Machine-learning estimates, not calculations

ML-estimated HSE06 run on monoclinic ZrO2, Cu interstitial as a nearest neighbour of C substituting for O (remark: shallow levels aren't counted) finished: transition level above valence band (0/-1) = 2.78 eV
ML-HSE06 run on monoclinic HfO2, 1NN complex of one P atom in place of a host Hf atom with In occupying one Hf site (remark: shallow levels aren't counted) finished: energy of the -2/-4 transition above the valence band top = 5.26 eV
estimated HSE06 run on α-Al2O3, I on the O site next to N substituting for O (remark: shallow levels aren't counted) finished: +3/+2 level, VBM-referenced = 0.68 eV
ML-predicted HSE06 run on Si-I, Cl_i defect next to the Li_i defect (remark: shallow levels aren't counted) finished: position of the +1/0 level above the VBM = 0.82 eV
estimated HSE06 run on beta-Ga2O3 [C2/m], interstitial Li atom in the first coordination shell of an interstitial C atom (remark: shallow levels aren't counted) finished: thermodynamic +3/+2 level above the valence band = 2.04 eV
ML-predicted HSE06 run on wurtzite GaN, single C atom replacing Ga and Sr occupying one Ga site side by side (remark: shallow levels aren't counted) finished: ε(+2/+1) referenced to the valence band edge = 0.06 eV
ML-estimated HSE06 run on 3C-SiC [F-43m], extra N atom between lattice sites immediately neighbouring one Ga atom in place of a host C atom (remark: shallow levels aren't counted) finished: ε(+1/0) above the valence band maximum = 1.04 eV